Values estimated by a neural network for known or invented materials (not first-principles results).

compound & space group & functional & ε$_2$ at 2 eV excluding the intraband (Drude) term \\
\hline
Cs3Ag2HgCl9 & Cm & ML-r²SCAN+rVV10 & 1.00 \\
monoclinic Sc$_6$BiSe$_3$S$_2$ & C2/m & ML-DFT-r2SCAN & 6.61 \\
hexagonal La$_3$IrIn$_3$Sn$_2$ & P$\bar{6}$2m & ML-DFT-r2SCAN & 21.8 \\
tetragonal CaCu$_4$Si$_3$ & P4/mmm & ML-DFT-r2SCAN & 5.83 \\
La21Tc3Ag8 & Immm & ML-DFT-r2SCAN & 19.6 \\
tetragonal Rh$_4$Al$_3$Si$_2$ & P4/mmm & ML-DFT-r2SCAN & 12.2 \\
Hf4Sn8Ge3BiTe7 & C2/m & ML-r²SCAN+rVV10 & 25.1 \\
orthorhombic Pt$_2$Ru & Fddd & ML-DFT-r2SCAN & 30.3 \\
rhombohedral Ta$_9$PdC$_{12}$ & R$\bar{3}$m & ML-DFT-r2SCAN & 18.2 \\
hexagonal Ba$_2$Rh$_2$Sn$_3$ & P$\bar{6}$2m & ML-DFT-r2SCAN & 12.8 \\
hexagonal Ba$_2$Pd$_6$Ge$_3$ & P$\bar{6}$2m & ML-DFT-r2SCAN & 17.1 \\
trigonal CrTaInN & P$\bar{3}$m1 & ML-DFT-r2SCAN & 23.1 \\
monoclinic Ni$_4$CoGa & C2/m & ML-DFT-r2SCAN & 19.0 \\
CuRh2Te4 & Pm-3 & ML-DFT-r2SCAN & 19.2 \\
rhombohedral Sr$_2$Al$_4$Ag$_5$Pd$_5$ & R3 & ML-DFT-r2SCAN & 9.4 \\
tetragonal La$_2$Pt$_4$ZnGe$_3$ & P$\bar{4}$m2 & ML-DFT-r2SCAN & 12.7 \\
orthorhombic SrCaLaAl & Amm2 & ML-DFT-r2SCAN & 13.2 \\
orthorhombic CuHfTiS$_4$ & Fddd & ML-DFT-r2SCAN & 8.6 \\
rhombohedral Ag$_9$Se$_5$ & R$\bar{3}$m & ML-DFT-r2SCAN & 5.65 \\
orthorhombic Zr$_2$ZnIn$_3$ & Cmmm & ML-DFT-r2SCAN & 20.4 \\
monoclinic CoPt$_2$Te$_6$ & C2/m & ML-r²SCAN+rVV10 & 19.9 \\
tetragonal PrThGe & P4/nmm & ML-DFT-r2SCAN & 21.8 \\
rhombohedral La$_2$YMg$_2$ & R$\bar{3}$m & ML-DFT-r2SCAN & 19.5 \\
hexagonal Ti$_2$LuO & P6$_3$/mmc & ML-DFT-r2SCAN & 21.0 \\